Estimates for ideal, clean interfaces

{"compound": "NaTaO3(010) (orthorhombic perovskite type) covered by Zr(0001)", "method": "estimated r²SCAN+rVV10", "remark": "this method failed a lab check: a work of adhesion's change between two substrates", "work of separation [J/m²]": 1.39}